Output of a DFT surrogate for real and hypothetical materials (not first-principles results):

Sr2ZrO4 [I4/mmm], (001) surface, from the bulk band edges
functional: ML-r²SCAN
ionization potential (IP): 4.45 eV

Rh (111) bonded to In2O3 (01−12) (corundum type)
functional: ML-r2SCAN+rVV10 with HSE06 band edges
n-type Schottky barrier: 0.12 eV

amorphous Si34Ge20Te24Se22
functional: ML-r2SCAN+rVV10
remark: a learned potential made the glass
density: 4.16 g/cm^3

crystalline V3Al on amorphous HfO2
functional: ML-r²SCAN
remark: a learned potential made the glass; this method failed a lab check
effective work function: 3.78 eV

V6WCr [Cmmm]
functional: ML-r²SCAN
incompressibility: 172 GPa

Bi [R-3m, no. 166], dilute Ce impurity
functional: ML-r2SCAN+rVV10
solution energy relative to the elemental solute: -0.88 eV

Sc2SiBi9Te4 [R-3m, no. 166]
functional: ML-r2SCAN+rVV10
Drude plasma frequency: 2.86 eV

bilayer CuC2S2O6F6
functional: ML-r2SCAN+rVV10
remark: this method failed a lab check
reversible work of separation per unit interface area: 0.162 J/m²

SnCr2TiRbF13 [P2/m, no. 10]
functional: ML-r2SCAN+U and HSE06
static dielectric constant κ: 9.0

BrF5 [Cmc21], (221) surface
functional: ML-r²SCAN
γ_surf: 0.06 J/m²

La in Al at 900 K
functional: ML-r²SCAN
ΔG_seg at grain boundaries: -1.78 eV

KTa0.25Nb0.75O3/SrGeO3 on SrTiO3(001)
functional: an ML model of a dielectric-dependent hybrid+SOC
remark: this method failed a lab check
VBO (KTa0.25Nb0.75O3 − SrGeO3): -0.27 eV

film of CaSi2 on ZnTe (001)
functional: ML-r2SCAN with HSE06 band edges
remark: this method failed a lab check
n-type Schottky barrier: 0.64 eV

CuCoNb [I4mm, no. 107], (100) surface
functional: ML-r²SCAN
γ_surf: 2.58 J/m²

TiSc11Ba12O29 [R-3, no. 148], neutral O monovacancy, O-rich conditions
functional: ML-r²SCAN
defect formation energy: 6.66 eV

Pd6Ni2V [Fmmm, no. 69]
functional: ML-r²SCAN
estimated band gap: 0.00 eV

Zr2CO2 [R-3m, no. 166]
functional: ML-r2SCAN+rVV10
effective mass of electrons: 0.57 mₑ

Cd16ScSb3Br20 [P4/mmm, no. 123]
functional: ML-r2SCAN+rVV10
shear modulus: 12.5 GPa

Ba2BiSbO6 (10-14) (R-3) on BaHBr (001) (P4/nmm)
functional: ML-r2SCAN+rVV10 with HSE06 band edges
VBO (Ba2BiSbO6 − BaHBr): 0.22 eV

In0.5Al0.5As0.9375P0.0625–ZnSe1−xTex (x = 0.5) heterointerface, (110) orientation, at the in-plane lattice constant of GaSb
functional: ML-HSE06+SOC
remark: this method failed a lab check
CBO (ZnSe0.5Te0.5 − In0.5Al0.5As0.9375P0.0625): 0.41 eV

Ga3O4 [P42/mbc, no. 135], H at an interstitial site, optimal growth conditions for forming the defect
functional: ML-r2SCAN with HSE06 band edges
remark: further charges may be stable
defect formation energy at mid-gap: 0.75 eV

C10H8ClNO [P-1, no. 2]
functional: ML-r2SCAN+rVV10
shear modulus: 5.5 GPa

film of MoNi4 on 4H-SiC (0001)
functional: ML-r²SCAN
specific interfacial energy: 1.20 J/m²

Mg2DyLa [P4/mmm, no. 123]
functional: ML-r²SCAN
remark: 4f levels left out
estimated band gap: 0.00 eV